Approximate values: calculated results with some random noise added.

The approximate HSE value of the energy relative to the main interface site (in place of Ga, in the interior of In0.5Ga0.5As) for Mn substituting for Al, Ga or In at the In0.5Al0.5As/In0.5Ga0.5As(001) interface (1.44 × 10¹⁴ atoms per square centimeter) is about -0.03 eV.
The approximate HSE binding energy (positive if they attract) (Fermi level at mid-gap) for Si on In's site next to Si on In's site in CuAu-I ordered InGaAs2 (P-4m2, an ordered alloy) is -0.2 eV.
Turning to a defect pair of C at the N position and a vacancy on the N sublattice in β-Si3N4 (P6_3/m), the approximate HSE binding energy (positive if they attract) (between neutral defects) amounts to 2.0 eV.
The approximate r²SCAN value of the segregation energy (from the interior of Ge) for the Ge/Si(001) heterostructure with an interfacial Ge or Si atom replaced by B (1.69 × 10¹⁴ atoms per square centimeter) is 0.07 eV.
Note on Na as an interstitial at the interface of Ge on Si0.25Ge0.75(001) (1.59×10¹⁴ per cm²) (remark: the alloy is an ordered stand-in): partition energy (inside Ge less inside Si0.25Ge0.75) with approximate r²SCAN is 0.18 eV.
